Learned estimates of DFT results for known or invented materials (not first-principles results)

NaLiCdGeO$_{4}$ [Pc] by ML-HSE -> predicted band gap 4.03 eV
Sr5GaSi2 [P4/mmm] by ML-r²SCAN -> formation energy -0.38 eV per atom
Cs$_{3}$RbGa$_{12}$S$_{20}$ [Pbam] by ML-r²SCAN -> formation energy -1.04 eV per atom
Ni on top of Ge(110) by ML-r²SCAN -> interface energy per unit area 0.28 J m⁻²
HfCd gate electrode on amorphous HfO$_{2}$ by ML-r²SCAN (remark: a learned potential made the glass) -> rigid work of separation 1.94 J m⁻²
film of VS$_{4}$(11$\bar{1}$) on IrP$_{3}$(110) by ML-r2SCAN+rVV10 (remark: this method failed a lab check) -> ideal work of separation 0.99 J m⁻²
K$_{4}$La$_{4}$Si$_{3}$O$_{14}$ [P1] by ML-r2SCANh -> predicted band gap 5.77 eV
InAs/GaP0.0625Sb0.9375 on In0.625Ga0.375Sb(001) by ML-HSE06 + spin-orbit coupling (remark: this method failed a lab check) -> CBO (GaP$_{0.0625}$Sb$_{0.9375}$ − InAs) 0.65 eV
CuTiO$_{3}$ [Pnma], neutral oxygen vacancy (V$_{O}$), oxygen chemical potential at its upper limit by ML-r²SCAN -> defect formation energy 2.85 eV
Ba$_{6}$RhPtAu$_{2}$ [R3] by ML-r²SCAN -> modulus of rigidity 9.8 GPa
CuSi [Pmma] by ML-r2SCAN+rVV10 -> modulus of rigidity 58 GPa
LaInO$_{3}$ (01$\bar{1}$2) surface [R$\bar{3}$] by ML-r²SCAN -> surface energy per unit area 0.88 J m⁻²
MgCO$_{3}$·3H$_{2}$O nesquehonite by ML-r2SCAN+rVV10 -> electron effective mass 0.60 m_0
ordered ZnI$_{1.5}$Br$_{1.5}$ (001) surface [C2] by ML-r²SCAN -> IP 6.48 eV
interface of InAlSb (18.75% In) with InPSb (50% Sb) on GaSb(001) by ML-HSE06 + spin-orbit coupling (remark: this method failed a lab check) -> CBO (InP$_{0.5}$Sb$_{0.5}$ − In$_{0.1875}$Al$_{0.8125}$Sb) -0.89 eV
amorphous Te$_{67}$Ge$_{24}$P$_{6}$S$_{3}$ by ML-r2SCAN+rVV10 (remark: a learned potential made the glass) -> formation energy per atom (E$_{form}$) 0.08 eV per atom
Si$_{3}$BP$_{5}$ [P6$_{3}$/mmc], B–P antisite pair, charge: 0 by ML-r²SCAN -> E$_{f}$ (close antisite pair) 1.88 eV
ZnO(10$\bar{1}$0) covered by Pt(111) by ML-r2SCAN+rVV10 with HSE06 band edges -> Schottky barrier height for electrons 0.72 eV
MnNbS$_{4}$ [C2/m] by ML-r2SCAN+rVV10 -> formation energy -0.96 eV per atom
ScZrIn$_{2}$ [P4/mmm] by ML-r²SCAN -> ρ(300 K) 18.8 μΩ·cm
KVO(PO$_{4}$) [P4/n] by ML-r2SCAN+U -> predicted band gap 2.29 eV
Ta$_{4}$Mo$_{3}$Ir [Im$\bar{3}$m] by ML-r²SCAN -> ρ(300 K) 8.7 μΩ·cm
Th$_{24}$Ta$_{7}$V [C2/c] by ML-r²SCAN -> modulus of rigidity 32.9 GPa
AgCl(110)/BiO$_{2}$(100) by ML-r2SCAN+rVV10 with HSE06 band edges -> VBO (AgCl − BiO$_{2}$) 1.19 eV